Surrogate-model predictions

At the ML-r2SCAN+rVV10 level, the cubic TaIr<sub>3</sub>(111)/tetragonal ZnF<sub>2</sub>(101) interface (remark: this method failed a lab check: work of separation) shows a work of separation of 1.5 J/m².

According to ML-r2SCAN+rVV10, the rhombohedral PdCoO<sub>2</sub>(0001)/tetragonal ZrO<sub>2</sub>(101) interface (remark: this method failed a lab check: work of separation) has a work of separation of 2.32 J/m².

According to ML-r2SCAN+rVV10, the hexagonal Ru(0001)/tetragonal Fe<sub>2</sub>B(211) interface has a work of separation of 4.79 J/m².

At the ML-r2SCAN+rVV10 level, Fm-3m Au(100) on P2/c ZnWO4(110) (remark: this method failed a lab check: work of separation) shows a work of separation of 0.74 J/m².

According to ML-r2SCAN+rVV10, the tetragonal MnGa(001)/hexagonal Nb<sub>2</sub>AlC(10-10) interface has a work of separation of 3 J/m².

According to ML-r2SCAN+rVV10, the orthorhombic YGe<sub>3</sub>(010)/β-In<sub>2</sub>S<sub>3</sub>(001) interface (remark: this method failed a lab check: work of separation) has a work of separation of 2.13 J/m².

According to ML-r2SCAN+rVV10, the hexagonal AuSn(0001)/cubic HoTe(100) interface has a work of separation of 1.61 J/m².

At the ML-r2SCAN+rVV10 level, the tetragonal FePt(100)/orthorhombic NdGaO<sub>3</sub>(001) interface (remark: this method failed a lab check: work of separation) shows a work of separation of 2.01 J/m².

At the ML-r2SCAN+rVV10 level, the trigonal Ti<sub>2</sub>O(0001)/monoclinic Ni<sub>3</sub>Sn<sub>4</sub>(20-1) interface shows a work of separation of 3.61 J/m².

According to ML-r2SCAN+rVV10, the cubic HfC(100)/hexagonal Pt<sub>2</sub>Si<sub>3</sub>(0001) interface has a work of separation of 2.9 J/m².

At the ML-r2SCAN+rVV10 level, Pbcn W2C(101) on I-42d AgGaTe2(101) (remark: this method failed a lab check: work of separation) shows a work of separation of 2.44 J/m².

At the ML-r2SCAN+rVV10 level, the cubic Fe<sub>4</sub>N(110)/cubic Gd<sub>2</sub>O<sub>3</sub>(110) interface (remark: this method failed a lab check: work of separation) shows a work of separation of 2.52 J/m².

According to ML-r2SCAN+rVV10, the orthorhombic K<sub>2</sub>PtS<sub>2</sub>(011)/tetragonal BaTiO<sub>3</sub>(100) interface has a work of separation of 0.61 J/m².

According to ML-r2SCAN+rVV10, I41md NbP(001) on Pnma Ca2SiO4(100) (remark: this method failed a lab check: work of separation) has a work of separation of 1.47 J/m².

According to ML-r2SCAN+rVV10, the orthorhombic Hf<sub>3</sub>AlN(001)/orthorhombic Cu<sub>2</sub>GeTe<sub>3</sub>(121) interface has a work of separation of 2.3 J/m².

According to ML-r2SCAN+rVV10, the tetragonal Y<sub>2</sub>BiO<sub>2</sub>(103)/tetragonal CrO<sub>2</sub>(100) interface has a work of separation of 2.12 J/m².